Estimates, from a fitted model

For each compound: ML-estimated forbidden gap [electron volts]; ML-estimated highest phonon frequency [cm⁻¹]; ML-estimated total thermal conductivity [W/(m K)]; ML-estimated static dielectric constant; ML-estimated Debye temperature Θ_D [kelvin]
GdV1.84Ge0.16BiO8, 2.70 900 2.0 22.0 348
CuGa0.54Cr0.46O2, 2.93 750 4.2 9.5 463
Sr2ZnO2Fe0.2Cu1.8Se2, 1.96 470 1.8 17.9 258
Cu5Br6Cl4, 1.79 340 1.7 6.9 149
Ag2Ga2SiSe6, 2.33 430 0.51 10.1 207
LuPSe3, 1.87 420 2.3 11.5 182
EuS2Se, 1.26 380 2.2 11.5 218
SrTiRh4Se9, 0.29 290 1.2 22.8 247
Si0.4Ge0.6C, 2.64 880 150 10.1 827
Sm3Si0.98N0.02S6Cl, 2.77 560 0.9 14.7 280
Mg0.14Ni0.86O, 3.88 520 13 11.2 622
Ag2SnTe3, 0.23 190 0.57 15.0 144
K4ZnTe2Br12Cl2, 2.27 260 0.35 9.1 138
Rb2Ge3(AsSe5)2, 1.89 330 0.66 13.4 165
FeAl2, 0.20 430 9 48.2 596
Ba3In2(TaO4)4 [P21/c], 3.68 870 1.5 29.2 364
Cr1.09In0.95Se3, 0.91 280 1.7 14.7 216
O0.8Pd0.2, 1.47 900 9 7.2 308
Bi6Cu3IO10 [Pnma], 1.83 630 0.9 25.6 211
BN0.97O0.03, 5.93 1300 210 6.1 1392
Ag3PSe4, 1.60 410 0.33 10.7 159
BaS0.92Te0.08O4, 6.53 1200 2.1 11.2 296
Bi1.1Sb0.9Se2.73S0.27, 0.85 240 0.54 105 171
Al0.9Mn0.1N, 5.06 830 18 9.8 830